Estimated by a model fitted to DFT

| Crystal | Symmetry | Case | Theory | Remark | (0/2-) thermodynamic transition level above the valence band edge [eV] |
|---|---|---|---|---|---|
| ordered Hf0.5Zr0.5O2 | Pc, #7 | Ca–Ca complex (Ca_{Hf}–Ca_{Zr}), ordered alloy phase | ML-estimated HSE | shallow levels aren't counted | 1.26 |